ML-r2SCAN+rVV10 predicts that a (11-26) slab of PtPdSr2O6 (R-3) has an ionization potential of 5.16 eV.

ML-r²SCAN predicts that a (100) slab of Pt3In2O8 (C2/m) has an ionization potential of 4.95 eV.

ML-r²SCAN gives the (110) surface of Zn2HgSe3 (Cmc21) an ionization potential of 5.85 eV.

ML-r²SCAN predicts that a (10-13) slab of Ti2Al2BaO8 (P-3) has an ionization potential of 6.87 eV.

ML-r2SCAN+rVV10 gives a (0001) slab of Bi2Gd8O15 (P-3m1) an ionization potential of 4.86 eV.

ML-r2SCAN+rVV10 gives a (0001) slab of ScLaSe2F2 (R-3m) an ionization potential of 5.33 eV.

ML-r2SCAN+rVV10 gives a (10-1) slab of KCsSi2H2S7 (P2_1) an ionization potential of 5.03 eV.

ML-r2SCAN+rVV10 gives a (110) slab of ordered CdSe0.2S0.8 (P2_1) an ionization potential of 6.28 eV.